Li3FeMo2O6(AsO4)2 in Cm was studied in ML-r²SCAN, where its εs equals 13.9. AgZnAsS3 in Cc was studied in ML-r²SCAN, where its εs equals 11.5. lanthanum orthoborate (LaBO3) in Pnma was studied in ML-r²SCAN+U and HSE06, where its εs equals 14.0. AsSb3S6 in R3m was studied in ML-r²SCAN and r²SCAN+rVV10, where its εs equals 107.